ML-r2SCAN+rVV10 gives CdBe2S3 (Cmc21, #36) a predicted Eg^dir of 3.63 eV.
ML-r2SCAN+U predicts that Na2CuPt2O6 (C2/m) has a predicted Eg^dir of 1.76 eV.
ML-HSE06 gives Dy2S3O12 (R-3c, #167) (remark: 4f levels left out) a predicted Eg^dir of 7.81 eV.
ML-HSE06 predicts that Y2MgGeO6 (Pmc21, #26) has a predicted Eg^dir of 5.41 eV.
ML-r2SCAN+rVV10 predicts that K2CdCl2Br2 (Ama2, #40) has a predicted Eg^dir of 4.18 eV.
ML-r2SCAN+rVV10 gives La2PtO4 (C2/c) a predicted Eg^dir of 1.82 eV.
ML-PBE0 predicts that CaMoO4 (I41/a) has a predicted Eg^dir of 5.75 eV.
ML-r2SCAN gives Li3Sc2TaZn2S8 (Pnma, #62) a predicted Eg^dir of 0.44 eV.
ML-r2SCAN+U predicts that MoY2O6 (P321, #150) has a predicted Eg^dir of 2.90 eV.
ML-HSE06+D3 gives Sr2Zn6Se7S (Pca21) a predicted Eg^dir of 2.67 eV.
ML-r2SCAN+rVV10 predicts that C15H10IClO2Se (P-1) has a predicted Eg^dir of 2.55 eV.
ML-HSE06 predicts that La3NbO7 (Cmmm) has a predicted Eg^dir of 4.53 eV.